# Predictions of a model fitted to DFT for materials that may not exist (not calculations)

Rb2B4O7 (P-1), (10-1) surface, from the bulk band edges
functional: ML-r2SCAN
ionization energy: 5.5 eV

YBO₄ (C2/c)
functional: ML-r2SCAN
high-frequency dielectric constant: 3.4

PrRh₂Zn₄ (Fm3̄m), (100) surface
functional: ML-r2SCAN
workfunction: 3.4 eV

TiGe64 (P-43m)
functional: ML-r2SCAN
resistivity ρ at 300 K: 42 μΩ·cm